ML-HSE predicts that Al on Zn's site in Zn4TeSe3 (P-43m) (remark: further charges may be stable) has a (+/0) CTL above the VBM of 2.11 eV.
ML-r²SCAN+rVV10 predicts that an isolated W solute atom in bismuth (Bi) (C2/m) has an enthalpy of solution from the pure element of 3.55 eV.
ML-r²SCAN+rVV10 with HSE06 band edges predicts that antisite S on the Cr sublattice (S_Cr) in NaGdCr₄S₈ (Pmn2₁) (remark: further charges may be stable) has a (+/0) CTL above the VBM of 0.73 eV.
ML-r²SCAN+rVV10 predicts that Ca₂CdTe₃ (Pnma) has a bulk elastic modulus of 35.1 GPa.